LiAg₂VO₄(010) surface [C222₁]
functional: ML-r²SCAN+rVV10
ionization potential: 6.01 eV

Ra₂Mn(InO₃)₂ [C2/m]
functional: ML-r²SCAN+U
shear modulus μ: 44.8 GPa

In₀.₈₇₅Ga₀.₁₂₅As/In₀.₃₁₂₅Al₀.₆₈₇₅As₀.₇₅Sb₀.₂₅, pseudomorphic on InP(001)
functional: ML-HSE06 + spin-orbit coupling
remark: this method failed a lab check
conduction band step from In₀.₈₇₅Ga₀.₁₂₅As to In₀.₃₁₂₅Al₀.₆₈₇₅As₀.₇₅Sb₀.₂₅: 1.00 eV

Na₂PtS₂ [Cmc2₁]
functional: ML-r2SCAN meta-GGA
remark: without LO-TO splitting
ω_max(Γ): 343 cm^-1

HfZr2Co2 [P4/mbm]
functional: ML-r2SCAN meta-GGA
bulk resistivity at room temperature: 98 uOhm cm

Sb₃Mo gate electrode on amorphous ZrO₂
functional: ML-r2SCAN meta-GGA
remark: a learned potential made the glass
rigid work of separation: 0.29 J/m^2

C₉H₁₃NO₁₀ [P1̄], antisite C on the H sublattice
functional: ML-HSE06 hybrid DFT
remark: further charges may be stable
E(+1/0) - E_VBM: 2.28 eV

AlN(0001) contacted by Pd₂B
functional: ML-r2SCAN meta-GGA
interfacial energy γ: 1.78 J/m^2

AlGa₂Ge₂Pd(100) surface [I4mm]
functional: ML-r2SCAN meta-GGA
work function Φ: 4.44 eV

Zr₇Ta₂Ti₂NbAlRe₃(112̄0) surface [P3m1]
functional: ML-DFT (PBEsol)
γ_surf: 2.21 J/m^2

a-Si₀.₉₅Al₀.₀₅O₁.₃₂N₀.₄₄
functional: ML-r2SCAN meta-GGA
remark: a learned potential made the glass
energy of formation per atom: -2.36 eV per atom

PdBi₂/ML BiOI contact
functional: ML-r²SCAN+rVV10
unrelaxed W_sep: 0.29 J/m^2

SrCoMnN₂ [P1̄]
functional: ML-r2SCAN meta-GGA
compression modulus: 84 GPa

Cd₂GaAsP₄ [I4̄], Ga–As exchange defect, charge: 0
functional: ML-r2SCAN meta-GGA
energy cost of swapping two nearby atoms: 1.25 eV

rhombohedral GeTe(112̄0) covered by La₂O₂Se(0001)
functional: ML-r²SCAN+rVV10 with HSE06 band edges
valence band step from GeTe to La₂O₂Se: -1.36 eV

MgZn4S5 [P3m1]
functional: ML-r²SCAN+rVV10
Tr(κL)/3 of the isotopically pure material at 300 K (BTE, r2SCAN functional): 20.4 W/(m K)

OsAs₂Se [Pnnm], neutral As-site vacancy, As-rich
functional: ML-r²SCAN+rVV10
energy of formation: 3.36 eV

Zn dissolved in Pd at 400 K
functional: ML-r2SCAN meta-GGA
free energy of grain boundary segregation: -0.12 eV

Zn0.875Mg0.125S0.4375Se0.3125Te0.25/ZnSe on In0.25Ga0.75As(110)
functional: ML-HSE06 + spin-orbit coupling
remark: this method failed a lab check
conduction band step from Zn₀.₈₇₅Mg₀.₁₂₅S₀.₄₃₇₅Se₀.₃₁₂₅Te₀.₂₅ to ZnSe: -0.10 eV

amorphous SiO₂/ZrO₂-doped HfO₂ (11 mol% SiO₂ and 6 mol% ZrO₂)
functional: ML-r²SCAN with HSE06's shift
remark: a learned potential made the glass; this method failed a lab check
estimated Tauc gap energy ET: 5.51 eV

a-SiO₂-SrO-Y₂O₃ (molar ratio 47.8:41.1:11.1)
functional: ML-r2SCAN meta-GGA
remark: a learned potential made the glass
energy of formation per atom: -3.29 eV per atom

PbHf₀.₇₅Ti₀.₂₅O₃/SrSnO₃, pseudomorphic on NdScO₃(001)
functional: an ML model of a dielectric-dependent hybrid + spin-orbit coupling
remark: this method failed a lab check
valence band step from SrSnO₃ to PbHf₀.₇₅Ti₀.₂₅O₃: 1.55 eV

Sr₄ReN₅ [I4]
functional: ML-r2SCAN meta-GGA
electron effective mass m*: 1.75 mₑ

VS₂/ML PtTe₂ contact
functional: ML-r²SCAN+rVV10
unrelaxed W_sep: 0.34 J/m^2

ZrSiTe/ML h-BN contact
functional: ML-r²SCAN+rVV10
unrelaxed W_sep: 0.25 J/m^2

Cs3SrCa2I3Br6 [I4/mcm]
functional: ML-r²SCAN+rVV10
static dielectric constant: 7.6

Y₂MnNi₉ [P4/mmm]
functional: ML-r2SCAN meta-GGA
formation enthalpy: -0.17 eV per atom

Cs₃PdH₅(211) surface [P4/mbm]
functional: ML-r2SCAN meta-GGA
γ_surf: 0.23 J/m^2

GaN–amorphous Tm₀.₈Nd₀.₂O₀.₉₁N₀.₃₉ interface
functional: ML-r²SCAN with hybrid band edges
remark: a learned potential made the glass; this method failed a lab check; 4f levels left out
electron injection barrier: 0.89 eV

Au₄SiSb₃(101̄0) surface [P6̄m2]
functional: ML-r²SCAN+rVV10
γ_surf: 0.60 J/m^2

TiRu(110) on top of AlGaAs₂(100) [zincblende (110)]
functional: ML-r²SCAN+rVV10 with HSE06 band edges
remark: this method failed a lab check
n-type barrier height: 0.64 eV

SrCa₃Er₈Te₁₆ [I4̄]
functional: ML-r2SCAN meta-GGA
static dielectric constant: 18.2